We used a machine-learned model to estimate what the named method would give for every value below; these are not calculations or measurements. Some random noise has been added.

The table lists the ML-predicted HSE06 hybrid DFT binding energy (neutral pair from neutral constituents, positive = bound) for a complex of a Se dopant on an O site and a Hf interstitial in θ-aluminium oxide as -0.6 eV.
In the case of a pair made of substitutional Cr on the Zr site and Hf at an interstitial site in monoclinic zirconia, the binding energy Eb (energy cost of separating the pair) for neutral defects from ML-predicted HSE06 hybrid DFT is 5.9 eV.
In ML-predicted r2SCAN meta-GGA, the minimum segregation energy (interface minus semiconductor interior, at the most favourable site) associated with substitutional P on the Ge site located at the Ge(001)/ZrGe2 boundary (remark: an idealized interface) is -1.2 eV.
Q: What is the ML-predicted r2SCAN+rVV10 work of separation for Cu(001) on RuB2(110) with 12.5 N atoms per square nanometre trapped beneath the film (remark: this method has passed no lab check, and failed one on pairs that react)? A: 2.6 J m⁻².
ML-predicted r2SCAN meta-GGA puts the interface segregation energy (referenced to the dopant inside the semiconductor, negative if the best interface site attracts it) for an extra N atom between lattice sites in the interfacial region of Bi/Ge(001) (remark: an idealized interface) at -1.51 eV.
System: the Ni_i defect at the interface that SiGe(001) forms with Hf (remark: an idealized interface); functional: ML-predicted r2SCAN meta-GGA; segregation energy (energy change on moving the dopant from inside the semiconductor to its most stable interface site): -2.4 eV.
The table lists the ML-predicted r2SCAN meta-GGA relaxed work of separation for Co(0001)/tetragonal zirconia-type ZrO2(101) with H at a coverage of 0.56 ML between film and substrate (remark: not checked against measurements) as 0.6 J m⁻².
Using ML-predicted r2SCAN meta-GGA, we find that the dopant segregation energy (positive if the dopant prefers the semiconductor interior to every interface site) for one Ni atom in an interstitial position at the interface of Cr (bcc) on Si(001) (remark: an idealized interface) is -2.1 eV.
Density functional theory with ML-predicted r2SCAN meta-GGA puts the minimum segregation energy (interface minus semiconductor interior, at the most favourable site) for one Au atom in an interstitial position at the interface of SiGe(001) with an overlayer of In (remark: an idealized interface) at -3.01 eV.
Checked the ML-predicted r2SCAN meta-GGA interface segregation energy (referenced to the dopant inside the semiconductor, negative if the best interface site attracts it) for the Ti2Pd3 (relaxed from COD 1522188)/SiGe(110) interface with interstitial Mn (remark: an idealized interface) and got -1.4 eV.
For a system consisting of one N atom in place of a host Si atom at the interface that SiGe(110) forms with NiGe (MnP type) (remark: an idealized interface), the ML-predicted r2SCAN meta-GGA segregation energy (best interface site versus semiconductor bulk, negative values favour pile-up) is about -2.01 eV.
Our ML-predicted r2SCAN meta-GGA estimate of the separation energy per unit area (after relaxation, impurity kept on the side that minimizes the energy) for Ce(111) in contact with C54-type TiSi2(111) across an interface containing O at 5.2 atoms per nm² (remark: not checked against measurements) is about 1.9 J m⁻².
In the case of Mo(110) bonded to Y2Si2O7(110) with N at 3/4 monolayer coverage in between (remark: not checked against measurements), the relaxed work of separation from ML-predicted r2SCAN meta-GGA is 1.1 J m⁻².
